All values below are estimates from a machine-learned model of what the named method would give, not calculations or measurements. Some random noise has been added.

For fluorite CaF2 with one Au atom in an interstitial position sitting right next to a single O interstitial, the binding energy (separated minus paired, all defects neutral) expected from ML-estimated HSE06 is 2.7 eV.
Our ML-estimated HSE06 estimate of the neutral complex binding energy for the first-neighbour pair formed by a single S atom replacing O and substitutional Be on the La site in rhombohedral LaAlO3 is 1.48 eV.
Property: pairing energy (isolated neutral defects minus neutral pair, positive if bound); system: the Ti interstitial as a nearest neighbour of Be substituting for Ti in SrTiO3 (I4/mcm); ML-estimated HSE06 value: about 7.4 eV.
We report the ML-estimated HSE06 binding energy (neutral pair relative to its separate neutral parts, positive if bound) for a single Se atom replacing As immediately neighbouring Ta occupying one Ga site in zinc-blende GaAs as about -0.1 eV.
Next is one Ba atom in place of a host Zr atom paired with Sb at a site normally held by O at nearest-neighbour distance in monoclinic ZrO2, where ML-estimated HSE06 puts the binding energy (neutral pair relative to its separate neutral parts, positive if bound) at 3.0 eV.
Question: For the first-neighbour pair formed by Te at a site normally held by O and Se at a site normally held by O in β-Ga2O3, what is the defect binding energy (pair and separate parts all uncharged, positive means bound) in ML-estimated HSE06? Answer: -1.1 eV.
In this work, the complex binding energy (sum of the two neutral formation energies minus that of the neutral pair) for the Si-on-Se substitution as a nearest neighbour of F on the Se sublattice in monolayer MoSe2 at the ML-estimated HSE06 level is about 1.33 eV.
For the binding energy (drop in energy from two distant neutral defects to one neutral pair) of one W atom in an interstitial position with Si at a site normally held by Sn as its nearest neighbour in SnO (P4/nmm), ML-estimated HSE06 yields -1.0 eV.
Result for a complex of the Ca-on-Zr substitution and Al at a site normally held by Zr at nearest-neighbour separation in monoclinic ZrO2, ML-estimated HSE06 level, neutral-pair binding energy (positive when the pair is more stable than its separate neutral parts): about -0.31 eV.
In the ML-estimated HSE06 description of a single F atom replacing O as a nearest neighbour of the Ru interstitial in rutile TiO2, the pair binding energy (energy of the isolated neutral defects minus that of the neutral pair) is -0.2 eV.
The ML-estimated HSE06 functional places the pair binding energy (energy of the isolated neutral defects minus that of the neutral pair) for the S_i defect next to substitutional Cl on the As site in zinc-blende AlAs at 2.8 eV.
For the pairwise binding energy of Sc at an interstitial site with H on the S sublattice as its nearest neighbour in bulk 2H-MoS2 (remark: all defects neutral), ML-estimated HSE06 yields 1.49 eV.
Based on ML-estimated HSE06, the neutral complex binding energy for the Co_i defect with an extra O atom between lattice sites as its nearest neighbour in tetragonal SrTiO3 is estimated at 2.24 eV.
In this work, the binding energy (cost of moving the two defects far apart, all species neutral) for the nearest-neighbour pair of the Ca-on-In substitution and Li on the In sublattice in InP (F-43m) at the ML-estimated HSE06 level is 0.3 eV.
System: the S_i defect with the Zr interstitial as its nearest neighbour in ZnTe; functional: ML-estimated HSE06; binding energy (neutral pair relative to its separate neutral parts, positive if bound): 2.8 eV.
We report the ML-estimated HSE06 pair binding energy (neutral charge states, negative if unbound) for F substituting for O with the Co_Hf substitutional defect as its nearest neighbour in Hf0.5Zr0.5O2 in hafnia's polar orthorhombic form, with Hf and Zr in alternate (001) planes as about 5.3 eV.
In the ML-estimated HSE06 description of a defect pair in Cu2O (Pn-3m) with N occupying one O site next to interstitial Pd, the neutral-state binding energy is 1.8 eV.
